Estimated by a model fitted to DFT

[ML-predicted r²SCAN+rVV10] tetragonal yttrium tetraboride (100) deposited on M'-type gadolinium tantalate (010) (remark: this method failed a lab check: work of separation): work of separation = 1.35 J/m²